Q: What does ML-r2SCAN give for TiNi6Mo (space group P4/mmm, no. 123)?
A: The estimated band gap is 0.00 eV.

Q: What does an ML model of a learned potential give for amorphous Al0.44La0.32Si0.24O1.62?
A: The mass density is 4.04 g/cm3.